Approximate values: calculated results with some random noise added.

Estimated migration barrier height along [0 0 1] for Br migration by the interstitial mechanism in HfSiO4 (I41/amd, zircon-type, charge +1) (approximate HSE06): about 0.56 eV.
As for interstitial boron (B_{i}) diffusion in ordered ferroelectric HfZrO4 (-1 charge state), the migration barrier height along [0 0 1] with approximate HSE06 comes out at about 1.34 eV.
Approximate r2SCAN puts the migration barrier in all three dimensions for interstitial hydrogen (H_{i}) diffusion in fluorite-type CoSi2 at about 0.09 eV.
Method: approximate r2SCAN; property: migration barrier in all three dimensions; structure: interstitial tantalum (Ta_{i}) diffusion in zinc-blende GaP (neutral, unpaired electrons: 1) (remark: The search reached its limit of time before it had tried every likely hop, so a lower path is likelier than usual; If the spin changes on the way, to 3 unpaired electrons, the barrier in r2SCAN could be as low as 1.66 eV; If the spin changes on the way, to 3 unpaired electrons, the barrier in HSE06 could be as low as 1.70 eV); value: about 2.30 eV.
In the case of interstitial manganese (Mn_{i}) diffusion in rutile SnO2 (+2 charge state, unpaired electrons: 5), the migration barrier height along [0 0 1] from approximate HSE06 is 0.05 eV.
[approximate r2SCAN] The migration barrier in the (0 0 1) plane for Ti migration by the interstitial mechanism in BeO (P63mc, wurtzite, charge +4) (remark: In r2SCAN another form that isn't compact lies up to 0.1 eV below the one that the barrier counts from) is 2.32 eV.
Our approximate r2SCAN estimate of the migration barrier in the (0 0 1) plane for H migration by the interstitial mechanism in BN (P63/mmc, hexagonal, charge -1) is 0.4 eV.
Estimated migration barrier in all three dimensions for interstitial iron (Fe_{i}) diffusion in ordered zinc-blende SiGe (neutral, unpaired electrons: 2) (remark: The search reached its limit of time before it had tried every likely hop, so a lower path is likelier than usual) (approximate HSE06): about 1.24 eV.
Q: What is the approximate HSE06 migration barrier height along [0 1 0] for interstitial hydrogen (H_{i}) diffusion in ordered zinc-blende InGaAs2 (+1 charge state)? A: about 1.2 eV.
If you need the migration barrier in the (0 0 1) plane for interstitial silver (Ag_{i}) diffusion in hexagonal BN (neutral, unpaired electrons: 1), approximate r2SCAN gives about 0.43 eV.
Based on approximate HSE06, the migration barrier in all three dimensions for interstitial vanadium diffusion in diamond-cubic Ge (+2 charge state, unpaired electrons: 3) is estimated at about 0.8 eV.
The migration barrier in all three dimensions for Sb migration by the interstitial mechanism in BAs (F-43m, zinc-blende, charge +1), according to approximate HSE06, is about 3.4 eV.
For interstitial sulfur (S_{i}) diffusion in monoclinic HfO2 (+2 charge state), the migration barrier in the (1 0 0) plane at the approximate HSE06 level of theory is about 2.58 eV.
Estimated migration barrier height along [1 0 0] for Fe migration by the interstitial mechanism in HfZrO4 (Pc, ordered ferroelectric, charge 0, unpaired electrons: 2) (approximate r2SCAN): about 1.89 eV.
The value we adopt for the approximate HSE06 migration barrier in the (0 0 1) plane of interstitial manganese (Mn_{i}) diffusion in 4H-SiC (+2 charge state, unpaired electrons: 5) is about 2.47 eV.
